Surrogate-model predictions

4H-SiC, complex of one Cl atom in place of a host C atom and Zr occupying one C site at nearest-neighbour separation; ML-HSE06 (remark: shallow levels aren't counted); ε(+1/0) above the valence band maximum 2.56 eV
HfZrO4 (space group Pc), Mg on Zr's site next to O on Hf's site, an ordered alloy; ML-estimated HSE06 (remark: shallow levels aren't counted); transition level above valence band (-1/-2) 1.72 eV
GeO$_{2}$ (space group P3$_{1}$21, #152), vanadium interstitial migration, α-quartz, 1+ charge state; ML-estimated DFT (r2SCAN); migration barrier 0.99 eV
ZrO2 (space group P21/c), Nb migration by the interstitial mechanism, monoclinic, charge +5; ML-predicted r2SCAN; diffusion barrier 2.15 eV
h-BN, first-neighbour pair formed by Ti occupying one B site and Lu on the B sublattice; surrogate HSE06; binding energy with the Fermi level at the valence band's top 0.06 eV
rhombohedral LaAlO3 (space group R-3c), complex of Ge on the Al sublattice and substitutional Si on the Al site at nearest-neighbour separation; ML-estimated HSE06 (remark: shallow levels aren't counted); +2/+1 level relative to the VBM 4.85 eV
SiGe, ordered as zinc blende (the real alloy is random), vacant Ge site immediately neighbouring Li at an interstitial site; ML-estimated HSE06; binding energy for all-neutral constituents 1.61 eV
wurtzite AlN (space group P63mc), substitutional lanthanum on the aluminum sublattice next to lithium replacing an aluminum atom; ML-HSE06; binding energy (positive if they attract) (between neutral defects) 0.86 eV
silicon-I, C interstitial adjacent to the vanadium interstitial; ML-HSE06; binding energy (positive if bound) for neutral pair from neutral constituents 2.29 eV
monoclinic HfO2, complex of In in place of one Hf atom and an extra, interstitial Ni atom; ML-HSE06; binding energy for E_F pinned at the host's own trapped hole's level 0.42 eV
alpha-Al2O3 (space group R-3c), Si occupying one Al site next to the Cu-on-Al substitution; ML-predicted HSE06; binding energy (positive if they attract) (Cu_Al(-2) + Si_Al(+1) → Cu_Al–Si_Al(-1)) 1.18 eV
beta-Si3N4, nearest-neighbour pair of P substituting for Si and one Sc atom in place of a host Si atom; ML-HSE06; binding energy (positive if they attract) (P_Si(-1) + Sc_Si(-1) → P_Si–Sc_Si(-2)) -0.02 eV
C (space group Fd-3m), S_C substitutional defect in the first coordination shell of an interstitial Cr atom; ML-estimated HSE06 (remark: shallow levels aren't counted); transition level above valence band (+1/0) 3.18 eV
diamond-cubic Ge, substitutional Te on the Ge sublattice next to interstitial Co; estimated HSE06; energy gain upon Te_Ge(+2) + Co_i(+1) + 2 e⁻ → Te_Ge–Co_i(+1) -0.12 eV
wurtzite BeO, complex of vanadium at an interstitial site and tantalum at the beryllium position; ML-estimated HSE; binding energy of the complex ((Ta(Be)–vanadiumᵢ)⁺⁴ from Ta(Be)⁺² + vanadiumᵢ⁺², energy cost of separating the pair) -1.66 eV
bixbyite Y2O3, N on O's site next to interstitial C; estimated HSE06; binding energy for all-neutral constituents 2.09 eV
wurtzite GaN, La occupying one Ga site adjacent to Mn on the Ga sublattice; ML-estimated HSE06 (remark: shallow levels aren't counted); thermodynamic charge transition level (+1/0) from the valence band 0.89 eV
rock-salt MgO, S on the O site beside Na at a Mg site; ML-estimated HSE06; binding energy of the complex formed via Na_Mg(-1) + S_O(0) → Na_Mg–S_O(-1) 0.05 eV
bixbyite In2O3 (space group Ia-3), S_O-Sc_In complex; ML-predicted HSE06 (remark: shallow levels aren't counted); +2/0 level, VBM-referenced 1.72 eV
antiferrodistortive SrTiO3, single B atom replacing Sr and substitutional Y on the Ti site side by side; ML-predicted HSE06 (remark: shallow levels aren't counted); E(+1/0) − E_VBM 0.45 eV
zinc-blende GaAs, interstitial W atom in charge state +2; ML-r2SCAN; migration energy 1.34 eV
bulk 2H-WSe2, B_int, q = +3; estimated r2SCAN; migration energy 1.11 eV
α-quartz SiO2, sulfur replacing an oxygen atom paired with scandium at a silicon site; ML-HSE06; charge-conserving binding energy for S_O(+1) + Sc_Si(+1) → S_O–Sc_Si(+2) 3.94 eV
CaF2 (space group Fm-3m), Ge_Ca + V_Ca complex [-2], fluorite-type; estimated HSE06; kinetic barrier to long-range diffusion 1.67 eV